Ti3Cu4/BeTe (110) Schottky junction
functional: ML-r2SCAN meta-GGA
specific interface energy γi: 0.33 J/m²

Sn2W3 (Fddd)
functional: ML-HSE06 hybrid DFT
predicted VBM–CBM gap: 0.00 eV

NbP2 (R3m)
functional: ML-r2SCAN+rVV10
shear modulus G: 104 GPa

FeSr2S3Br (P4/nmm), (101) surface, from the bulk band edges
functional: ML-r2SCAN+U
VBM depth below vacuum: 5.55 eV